# Approximate values from a learned model (not first-principles results)

Formula	Space group	Case	Method	Mean lattice thermal conductivity with one isotope of each element at 300 K by the Boltzmann equation in r2SCAN [W/(m K)]
Sr3LiCaAlN4	Pca21, No. 29	temperature: 300	ML-r2SCAN+rVV10	3
NbCoSn	Ibam, No. 72	-	ML-r2SCAN	14